Estimates, from a fitted model

# ML-estimated electronic dielectric constant; ML-estimated enthalpy of formation from the elements [eV atom⁻¹]
P2₁2₁2₁ GeNiCoO₄ is 3.93, -1.62
Ba₀.₉₅Pb₀.₀₅O is 4.06, -2.78
Gd2Ge2STe4 is 16.6, -1.02
Pm3̄m NCl₃ is 3.40, 0.12
Sr₄CoSb₀.₉₄P₀.₀₆S₈ is 5.2, -1.54
Pb3ZnV2O9 is 5.1, -1.90
Ru₄CeGe₁₂ is 23.1, -0.35
CaKAs is 5.7, -0.99
OsCl4 is 5.1, -0.57
F3LiNi is 2.18, -2.61
GeAs2S5 is 6.3, -0.26
FeTaLi₄O₆ is 4.16, -2.46
Pb₁.₈₃Mg₀.₉₇Nb₁.₀₃O₆.₃₉ is 5.4, -2.14
ScInO₃ is 3.97, -2.92
BaBi10O15 is 6.0, -1.38
K3VPdSe6 is 6.1, -0.89
Ag₂CdGeSe₃S is 7.0, -0.37
LuBr₃ is 3.45, -2.12
AgBaF₅ is 2.63, -2.46
Cu₃Tl₂F₈ is 3.05, -1.84
Ba₀.₉₅Zn₀.₀₅As₂ is 10.8, -0.88
Mo₄Gd₂O₁₁ is 6.0, -2.60
Na7NbSb4 is 7.6, -0.47
Mg0.49Fe0.51O is 3.93, -2.27
Pd₃Mn₄O₁₀ is 8.3, -1.43
Al₀.₉₁In₀.₀₉N is 4.32, -1.48